Estimates, from a fitted model

ML-estimated elastic modulus [GPa]
Co5Ge2 | 182
Dy2Si2Se7 | 52
Sr2Dy2Tm2Sc2O11 | 194
P6/mmm Hf0.71Zr0.29B2 | 538
P6/mmm Zr0.7Ti0.3B1.97 | 534
Hf2Sc3 | 90
CeC (Fm-3m, cubic) | 112
SrZnGe | 84
P63/mmc Zr3GeC2 | 281
Nb0.18Mo2.82 | 324
Pd(FeB)2 | 237
Fe3.5Ge0.5O0.95 (I4/mcm, tetragonal) | 155
SiC4Ge4H10 | 25.5
LiFePd | 90
Ti0.95Os0.05B1.97 | 573
Fe3Mo | 280